Source of all values: a machine-learned model estimating the named method's output, not calculations or measurements. Some random noise has been added.

According to surrogate r2SCAN, the energy of segregation (dopant at the optimal interface site minus dopant in the semiconductor) for Se at a site normally held by Ge in the interfacial region of RhO2 (relaxed from COD 1538934)/Ge(111) (remark: an idealized interface) equals -2.3 eV.
Our surrogate r2SCAN estimate of the interfacial dopant segregation energy for one Sb atom in place of a host Ge atom sitting between the PtGe2 (CaCl2 type) film and the Ge(001) surface (remark: an idealized interface) is -1.70 eV.
Entry for substitutional Ga sitting between the ScSi film and the Si(111) surface (remark: an idealized interface): surrogate r2SCAN dopant segregation energy (best interface site relative to the semiconductor interior, negative if the interface is preferred) = -0.9 eV.
The surrogate r2SCAN value of the minimum segregation energy (interface minus semiconductor interior, at the most favourable site) for the Ta_i defect at the Ru2Si/SiGe(110) interface (remark: an idealized interface) is -2.5 eV.
In the surrogate r2SCAN description of In on the Si sublattice at the CuSe2/Si(001) interface (remark: an idealized interface), the segregation energy (final minus initial energy as the dopant leaves the semiconductor interior for the best interface site) is -1.7 eV.
Next is a single Ni interstitial at the interface between Mo3Ga and Si(001) (remark: an idealized interface), where surrogate r2SCAN puts the segregation energy per atom (most stable interface position minus a position inside the semiconductor) at about -1.7 eV.
